Estimates, from a fitted model

# ML-estimated lattice constant c [ångströms]; ML-estimated thermal conductivity [W/(cm K)]
LaOs4Ge (P6/mmm) is 5.29 0.085
LiCa10MgAs9 (P42/mnm) is 9.22 0.0153
CrTi2S (P63/mmc) is 7.35 0.060
Cu2BaP2O8 (R-3) is 15.17 0.0262
Cd0.9Sr0.1Se (P63mc) is 9.93 0.0195
Dy5.93IrCd7.07 (P63/mmc) is 6.09 0.136
NdIn2Ni2 (P4/nmm) is 8.05 0.216
MoTa4N4 (I4/m) is 4.582 0.205